Re$_{3}$Mg–a-ZrO$_{2}$ interface; ML-r2SCAN (remark: a learned potential made the glass); work of separation with slabs frozen at the interface geometry 2.6 J m⁻²
crystalline Pt$_{3}$Ni–a-ZrO$_{2}$ interface, with 2 O/nm² at the interface; ML-r2SCAN (remark: a learned potential made the glass); work of separation with slabs frozen at the interface geometry 1.9 J m⁻²
largely disordered Zn$_{3}$Al–a-Al$_{2}$O$_{3}$ interface; ML-r2SCAN (remark: a learned potential made the glass); work of separation with slabs frozen at the interface geometry 1.3 J m⁻²
AuCr–a-HfSiO$_{4}$ interface; ML-r2SCAN (remark: a learned potential made the glass); work of separation with slabs frozen at the interface geometry 0.7 J m⁻²
GaNi–a-HfSiO$_{4}$ interface, with 4.5 O/nm² at the interface; ML-r2SCAN (remark: a learned potential made the glass); work of separation with slabs frozen at the interface geometry 1.6 J m⁻²
Sn3Lu on amorphous SiO2; ML-r2SCAN (remark: a learned potential made the glass); work of separation with slabs frozen at the interface geometry 0.3 J m⁻²
Ag$_{3}$Pt–a-HfSiO$_{4}$ interface, with 2 O/nm² at the interface; ML-r2SCAN (remark: a learned potential made the glass); work of separation with slabs frozen at the interface geometry 1.3 J m⁻²
Ni$_{3}$Cr–a-ZrO$_{2}$ interface, with 4.5 O/nm² at the interface; ML-r2SCAN (remark: a learned potential made the glass); work of separation with slabs frozen at the interface geometry 2.8 J m⁻²
crystalline Bi$_{3}$Hf–a-ZrO$_{2}$ interface; ML-r2SCAN (remark: a learned potential made the glass); work of separation with slabs frozen at the interface geometry 1.4 J m⁻²
crystalline TaWN$_{2}$–a-ZrO$_{2}$ interface, with 4.5 O/nm² at the interface; ML-r2SCAN (remark: a learned potential made the glass); work of separation with slabs frozen at the interface geometry 4.5 J m⁻²
largely disordered LuPt on amorphous HfO2 with 4.5 O/nm² between them; ML-r2SCAN (remark: a learned potential made the glass); work of separation with slabs frozen at the interface geometry 4.1 J m⁻²
crystalline Nb$_{3}$MoC$_{4}$–a-Al$_{2}$O$_{3}$ interface; ML-r2SCAN (remark: a learned potential made the glass); work of separation with slabs frozen at the interface geometry 1.1 J m⁻²
Sr$_{3}$W–a-Al$_{2}$O$_{3}$ interface; ML-r2SCAN (remark: a learned potential made the glass); work of separation with slabs frozen at the interface geometry 2.5 J m⁻²
CoCr–a-ZrO$_{2}$ interface; ML-r2SCAN (remark: a learned potential made the glass); work of separation with slabs frozen at the interface geometry 2.6 J m⁻²
Ti$_{3}$Ca–a-HfO$_{2}$ interface; ML-r2SCAN (remark: a learned potential made the glass); work of separation with slabs frozen at the interface geometry 3.2 J m⁻²
WNb–a-SiO$_{2}$ interface; ML-r2SCAN (remark: a learned potential made the glass); work of separation with slabs frozen at the interface geometry 2.2 J m⁻²